Estimated by a model fitted to DFT

When N migration by the vacancy mechanism in HfO2 (space group Pca21) (polar orthorhombic, on O's site, paired with a vacancy of O, charge -1) is calculated with surrogate r²SCAN, the migration barrier is 2.73 eV.